According to ML-r²SCANh, Cd2P2Se7 in Cmcm, #63 has a predicted bandgap of 2.14 eV.

At the ML-r2SCAN level, RbAlH5As3O12 in Cc, #9 shows a predicted bandgap of 4.53 eV.